Machine-learning estimates, not calculations

| Formula | System | Method | Remark | Transition level above valence band (+2/0) [eV] |
|---|---|---|---|---|
| monoclinic HfO2 | interstitial O and interstitial Cu on neighbouring sites | ML-predicted HSE06 | shallow levels aren't counted | 1.87 |